# Values estimated by a neural network for real and hypothetical materials

InAs/InAs1−xPx (x = 0.25) heterojunction on InP(110) / ML-HSE06+SOC (remark: this method failed a lab check) / CBO (InAs0.75P0.25 − InAs): 0.11 eV
AlAs/In0.125Al0.375Ga0.5As0.8125Sb0.1875 heterojunction on GaAs(001) / ML-HSE06+SOC (remark: this method failed a lab check) / CBO (In0.125Al0.375Ga0.5As0.8125Sb0.1875 − AlAs): 0.16 eV
Al0.9375Ga0.0625As0.5P0.5/AlAs1−xPx (x = 0.1875) heterojunction on GaAs(001) / ML-HSE06+SOC (remark: this method failed a lab check) / CBO (AlAs0.8125P0.1875 − Al0.9375Ga0.0625As0.5P0.5): 0.11 eV
GaAs0.9375P0.0625/In0.4375Al0.1875Ga0.375As on InP(001) / ML-HSE06+SOC (remark: this method failed a lab check) / CBO (In0.4375Al0.1875Ga0.375As − GaAs0.9375P0.0625): -0.04 eV
Al0.9375Ga0.0625As0.375P0.625/AlAs0.8125P0.1875 on GaAs(001) / ML-HSE06+SOC (remark: this method failed a lab check) / CBO (AlAs0.8125P0.1875 − Al0.9375Ga0.0625As0.375P0.625): 0.17 eV
In0.5Ga0.5As0.25P0.75/InxGa1−xAs (x = 0.125) heterojunction on In0.625Ga0.375P(001) / ML-HSE06+SOC (remark: this method failed a lab check) / CBO (In0.125Ga0.875As − In0.5Ga0.5As0.25P0.75): -0.21 eV
Ge/In0.3125Al0.5625Ga0.125As on GaAs(110) / ML-HSE06+SOC (remark: this method failed a lab check) / CBO (In0.3125Al0.5625Ga0.125As − Ge): 0.16 eV
Hg0.4375Zn0.5625S0.5Se0.5/ZnxCd1−xSe (x = 0.8125) heterojunction on Al0.6875Ga0.3125As(001) / ML-HSE06+SOC (remark: this method failed a lab check) / CBO (Zn0.8125Cd0.1875Se − Hg0.4375Zn0.5625S0.5Se0.5): 0.78 eV
In0.125Ga0.875As0.8125P0.1875/Si1−xGex (x = 0.6875) heterojunction on Si0.90625Sn0.09375(001) / ML-HSE06+SOC (remark: this method failed a lab check) / CBO (Si0.3125Ge0.6875 − In0.125Ga0.875As0.8125P0.1875): 0.00 eV
In0.75Al0.25As0.3125P0.125Sb0.5625/Zn0.3125Mg0.6875Te on MgS0.3125Te0.6875(001) / ML-HSE06+SOC (remark: this method failed a lab check) / CBO (Zn0.3125Mg0.6875Te − In0.75Al0.25As0.3125P0.125Sb0.5625): 1.07 eV
InxGa1−xP (x = 0.25)/AlAs1−xPx (x = 0.0625) heterojunction on GaP(001) / ML-HSE06+SOC (remark: this method failed a lab check) / CBO (AlAs0.9375P0.0625 − In0.25Ga0.75P): -0.45 eV
GaSb/In0.125Al0.875As0.1875Sb0.8125 on GaSb(001) / ML-HSE06+SOC (remark: this method failed a lab check) / CBO (In0.125Al0.875As0.1875Sb0.8125 − GaSb): 0.41 eV
MgS0.4375Se0.4375Te0.125/MgSe heterojunction on GaSb(001) / ML-HSE06+SOC (remark: this method failed a lab check) / CBO (MgSe − MgS0.4375Se0.4375Te0.125): -0.05 eV
Al0.25Ga0.75P0.1875Sb0.8125/AlP heterojunction on InP(001) / ML-HSE06+SOC (remark: this method failed a lab check) / CBO (AlP − Al0.25Ga0.75P0.1875Sb0.8125): -0.70 eV
Hg0.1875Zn0.25Cd0.4375Mg0.125Te/Hg0.375Cd0.625S0.3125Te0.6875 heterojunction on Hg0.1875Zn0.25Cd0.4375Mg0.125Te(001) / ML-HSE06+SOC (remark: this method failed a lab check) / CBO (Hg0.375Cd0.625S0.3125Te0.6875 − Hg0.1875Zn0.25Cd0.4375Mg0.125Te): -0.66 eV
In0.5Ga0.5As0.9375P0.0625/In0.125Al0.875As on GaAs(001) / ML-HSE06+SOC (remark: this method failed a lab check) / CBO (In0.125Al0.875As − In0.5Ga0.5As0.9375P0.0625): 0.49 eV